Formula; Method; Remark; Result
amorphous Mg55As36Ti9 oxide; ML-DFT-r2SCAN; a learned potential made the glass; predicted bandgap with tail states 3.44 eV
S0.55Ge0.19Sb0.18Si0.08 glass; ML-r²SCAN+D3; a learned potential made the glass; predicted gap without tail states 1.84 eV
amorphous Se15Ge12Sb19S54; ML-DFT-HSE06; a learned potential made the glass; predicted gap without tail states 2.61 eV
Te0.59Sb0.27Si0.14 glass; ML-DFT-HSE06; a learned potential made the glass; predicted gap without tail states 1.47 eV